# Properties predicted by machine learning for real and hypothetical materials

Formula, Space group, Theory, Spin splitting of the valence band [meV]
S8H11BF4N6O2, P-1, ML-r²SCAN + spin-orbit coupling, 0.00
triclinic C24H14F12Ag4O8Rh2, P-1, ML-r²SCAN + spin-orbit coupling, 0.00
monoclinic Ba2UAs3, C2/m, ML-r²SCAN + spin-orbit coupling, 0.00
monoclinic C18H26N4O10Te2, Pc, ML-r²SCAN + spin-orbit coupling, 0.09
orthorhombic Rb5IBr4, Immm, ML-r²SCAN + spin-orbit coupling, 0.00
tetragonal Ba5B4TeS14, P4/mnc, ML-r²SCAN + spin-orbit coupling, 0.00
monoclinic NaLiMgGa4Se8, C2/c, ML-r²SCAN + spin-orbit coupling, 0.00
trigonal lanthanum sesquioxide, P-3m1, ML-r²SCAN + spin-orbit coupling, 0.00